Calculated results with some random noise added

| compound | case | method | binding energy (positive if they attract) (F_O(+1) + Sc_Hf(-1) → F_O–Sc_Hf(0)) [eV] |
|---|---|---|---|
| monoclinic HfO2 | complex of fluorine replacing oxygen and scandium replacing hafnium | approximate HSE | 0.51 |